A fitted model's guesses for known or invented materials

Compound  Symmetry  Case  Functional  Remark  Result
Rb$_2$SrUPaO$_7$  P$\bar{1}$  -  ML-r²SCAN+U  without LO-TO splitting  highest optical phonon frequency at Γ 710 1/cm
Zr$_2$H$_8$Cl$_2$N$_4$O$_2$Zn  P$\bar{1}$  -  ML-r²SCAN+rVV10  -  electron effective mass 5.8 mₑ
crystalline PtW/ZrO$_2$ interface  -  -  ML-r2SCAN  a learned potential made the glass  work of adhesion W$_{ad}$ for rigid separation 3.04 J/m²
CsRb$_2$Br$_3$  P3  carriers: holes  ML-HSE06 with spin-orbit coupling where it matters, averaged at 300 K, over all directions  -  average hole effective mass (HSE06) 5.3 mₑ
Tl$_4$TeSe$_3$  C2/c  -  ML-HSE06 with spin-orbit coupling where it matters, over all directions  -  electron effective mass 0.273 mₑ
a-As-S (49 at.% S, balance As)  -  -  ML-r²SCAN+D3  a learned potential made the glass  predicted E$_g$ (without band tails) 1.91 eV
cubic ZrRu(110)/orthorhombic PdP$_2$O$_6$(210) junction  -  -  ML-r²SCAN+rVV10  this method failed a lab check  work of separation per unit area 2.81 J/m²
SrAl$_4$O$_7$  Pnma  H interstitial (H$_\text{i}$), in the growth environment that most promotes this defect  ML-r²SCAN with HSE06 band edges  further charges may be stable  formation energy with the Fermi level at midgap 0.69 eV
Ga$_5$Al$_3$As$_8$  P$\bar{4}$  -  ML-r2SCAN  -  isotropic average of the lattice thermal conductivity tensor at 300 K without isotopic disorder (phonon Boltzmann equation, r2SCAN meta-GGA) 34 W/(m·K)
La$_6$Bi$_3$AsS$_2$  I4/m  -  ML-r²SCAN+rVV10  -  heat of formation -1.73 eV per atom
Li$_2$SiSeS$_2$  P$\bar{4}$3m  300 K  ML-r2SCAN  -  κ$_L$ (isotopically pure) 6.2 W/(m·K)
Ce$_2$Ni$_{12}$Bi$_7$  P$\bar{6}$  -  ML-r2SCAN  -  modulus of rigidity 27.0 GPa
YNiF$_5$  C2/c  -  ML-r2SCAN  without LO-TO splitting  highest optical phonon frequency at Γ 565 1/cm
Ba4In2Se2S5  P4/mbm  -  ML-r²SCAN+rVV10  without LO-TO splitting  highest optical phonon frequency at Γ 358 1/cm
Ba$_9$CrMo$_2$N$_{12}$  Pnma  -  ML-r2SCAN  -  heat of formation -1.03 eV per atom
amorphous Ge15Si8Se77  -  -  ML-r²SCAN+D3  a learned potential made the glass  predicted E$_g$ (without band tails) 1.82 eV